Estimates for ideal, clean interfaces

Within surrogate r2SCAN+rVV10, a film of titanium trialuminide (001) on sodium antimonide (0001) (remark: this method failed a lab check: work of separation) is found to have a work of separation of 0.67 J/m².
Within surrogate r2SCAN+rVV10, a film of TiGa3(101) on ditungsten boride (211) is found to have a work of separation of 4.03 J/m².
a film of indium(001) on gold(I) bromide (001) was studied in surrogate r2SCAN+rVV10 (remark: this method failed a lab check: work of separation), where its work of separation equals 0.3 J/m².
Within surrogate r2SCAN+rVV10, a film of diplatinum silicide (101) on Nb3Se4(11-20) is found to have a work of separation of 1.24 J/m².